Estimates from a network trained on simulations for possibly hypothetical materials:

[ML-r2SCAN] Ag₂B₆O₉F₂ (Cc): energy of formation = -2.29 eV per atom
[ML-r²SCAN+rVV10] two-layer MnAlI₄ slab (remark: this method failed a lab check): work of separation = 0.179 J/m²
[ML-r2SCAN] RbZn₄BO₁₁P₂ (P2₁/m): hole mass = 8.7 m_e
[an ML model of the study of adsorption in HSE06+D4 (starting from r²SCAN's structures)] GaIn₂Y₅(001) slab (P4/mmm): adsorption energy of CO by HSE06+D4 = -3.21 eV